Approximate values: calculated results with some random noise added.

[approximate DFT (r2SCAN)] The dopant energy at the interface relative to that in bulk Si0.5Ge0.5 for substitutional Tl on Ge or Si sites at the Si0.5Ge0.5/Ge(001) interface (1.55·10¹⁴ at./cm²) (remark: the alloy is an ordered stand-in) is -0.23 eV.
We consider aluminum occupying Ge or Si lattice sites at the interface of Si0.5Ge0.5 on (001)-oriented silicon (1.69·10¹⁴ at./cm²) (remark: the alloy is an ordered stand-in), for which the approximate hybrid DFT (HSE06) dopant energy at the interface relative to that in bulk Si0.5Ge0.5 is 0.08 eV.
Our approximate hybrid DFT (HSE06) estimate of the segregation energy from bulk Si for bismuth occupying Ge or Si lattice sites at the interface of Si0.5Ge0.5 on (110)-oriented silicon (1.19·10¹⁴ at./cm²) (remark: the alloy is an ordered stand-in) is about -0.04 eV.
Using approximate hybrid DFT (HSE06), we find that the segregation energy from bulk Ge for F_i at the GaAs/Ge(001) heterointerface (1.55·10¹⁴ at./cm²) is -0.57 eV.
Method: approximate DFT (r2SCAN); property: segregation energy from bulk Si; structure: O_i at the Si0.75Ge0.25/Si(001) heterointerface (0.84·10¹⁴ at./cm²) (remark: the alloy is an ordered stand-in; a nearly equal site gives another shift); value: about 0.0 eV.
Our approximate DFT (r2SCAN) estimate of the segregation energy from bulk Si for magnesium occupying Ge or Si lattice sites at the interface of Si0.5Ge0.5 on (110)-oriented silicon (1.19·10¹⁴ at./cm²) (remark: another sort of site lies lower; the alloy is an ordered stand-in) is about -0.5 eV.
Property: dopant energy at the interface relative to that in bulk GaAs; system: the Se-on-As substitutional defect at the interface of Al0.25Ga0.75As on (001)-oriented GaAs (1.56·10¹⁴ at./cm²); approximate DFT (r2SCAN) value: -0.11 eV.
For aluminum occupying Ge or Si lattice sites at the interface of Si0.5Ge0.5 on (111)-oriented silicon (0.65·10¹⁴ at./cm²) (remark: the alloy is an ordered stand-in), approximate DFT (r2SCAN) gives the dopant energy at the interface relative to that in bulk Si0.5Ge0.5 as 0.07 eV.
The approximate DFT (r2SCAN) result for the segregation energy from bulk Si of Bi substituting for Ge or Si at the Si/Si0.75Ge0.25(001) interface (0.83·10¹⁴ at./cm²) (remark: the alloy is an ordered stand-in) is -0.07 eV.
With exchange and correlation described by approximate DFT (r2SCAN), the dopant energy at the interface relative to that in bulk GaN for the fluorine interstitial at the interface between Al0.25Ga0.75N and the GaN(0001) substrate (0.95·10¹⁴ at./cm²) is -0.13 eV.
The approximate DFT (r2SCAN) data give the segregation energy from bulk Ge for the GaAs/Ge(001) heterojunction with P replacing an interfacial Ge atom (1.55·10¹⁴ at./cm²) as about -0.16 eV.
